- RbK3Br4 in #65: ML-r2SCAN+rVV10 shifted to the HSE06 gap estimated E_onset − E_g 0.019 eV
- GdYS2Te in #107: ML-r2SCAN largest site-resolved magnetic moment 7.1 μB